Machine-learning estimates for known or invented materials (not simulated directly)

When orthorhombic BaGeN₂ (Pna2₁, orthorhombic) is calculated with ML-r²SCAN, the static permittivity is 16.3.

When tetragonal CdAg₂O₄ (I4₁/a, tetragonal) is calculated with ML-r²SCAN, the static permittivity is 13.5.

When orthorhombic Co₈Mn₈ScY₇O₄₀ (Pmmn, orthorhombic) is calculated with ML-r²SCAN and HSE06, the static permittivity is 17.7.

We ran ML-r²SCAN and HSE06 on monoclinic V₂PbBaO₇ (C2/c, monoclinic) and found that its static permittivity is 16.1.

When SrLa2Ta2N6 (I4/mmm) is calculated with ML-r²SCAN, the static permittivity is 69.

When Sr2LaTaN4 (Pmn21) is calculated with ML-r²SCAN, the static permittivity is 12.9.

We ran ML-r²SCAN+U on trigonal ScCoTeO₆ (P312, trigonal) and found that its static permittivity is 13.5.

We ran ML-r²SCAN on Tb3Gd2Nb5O20 (Cc) and found that its static permittivity is 37.1.